The numbers that follow are not calculations or measurements: all are machine-learned estimates of what the specified method would give. Some random noise has been added.

In ML-predicted r2SCAN+rVV10, the interfacial work of separation (both surfaces relaxed, impurity retained by the one that binds it more strongly) associated with the Sn(100)/TiN(001) (rock salt structure) interface with 2.2e14 Mg atoms per square centimetre (remark: this method has passed no lab check, and failed one on pairs that react) is 1.4 J/m2.
Applied to TiN(001) on Ta3N5(110) (pseudobrookite structure) with O at a dose of 6.2e14 cm^-2 trapped beneath the film (remark: this method failed its lab check), ML-predicted r2SCAN+rVV10 gives the work of separation as about 1.3 J/m2.
The impurity-modified work of separation for the Nb(110)-on-matlockite-type LaOCl(001) interface carrying 1.2e15 atoms/cm² of O (remark: this method failed a lab check: a work of adhesion's change between two substrates), according to ML-predicted r2SCAN+rVV10, is 0.51 J/m².
ML-predicted r2SCAN work of separation after relaxation for Cu3Au(111) on Co-ended FeSi-type CoSi(111) with N impurities at 3.0e14 cm⁻² where the two meet (remark: not checked against measurements): 1.6 J/m².
Result for CoAl(110) in contact with V-ended VB2(0001) (aluminium diboride structure) across an interface containing 4.7 H atoms per square nanometre (remark: not checked against measurements), ML-predicted r2SCAN level, relaxed separation work (lower of the values for leaving the impurity on the film or on the substrate): 3.82 J/m2.
If you need the relaxed work of adhesion for TiN(001) in contact with Mo-ended Mo2B(001) (CuAl2 structure) across an interface containing 3.3 atoms of Al per square nanometre (remark: not checked against measurements), ML-predicted r2SCAN gives 1.11 J/m2.
Next is the Co(0001)/La2SiO5(100) (X1 oxyorthosilicate structure) stack with an amount of O equivalent to 1/3 ML between the layers (remark: this method failed a lab check: a work of adhesion's change between two substrates), where ML-predicted r2SCAN+rVV10 puts the relaxed work of adhesion at 0.8 J/m².
Modelling the Ag(111)/OsO2(101) (rutile structure) boundary decorated with 0.85 ML of O (remark: this method has passed no lab check, and failed one on pairs that react) with ML-predicted r2SCAN+rVV10, one finds that the relaxed separation work (lower of the values for leaving the impurity on the film or on the substrate) is about 1.8 J/m².
The predicted work of separation for the interface between Cu(111) and ZrN(110) (rock salt structure) containing 3.4 Ti atoms per square nanometre (remark: this method has passed no lab check, and failed one on pairs that react), using ML-predicted r2SCAN+rVV10, is 2.8 J/m².
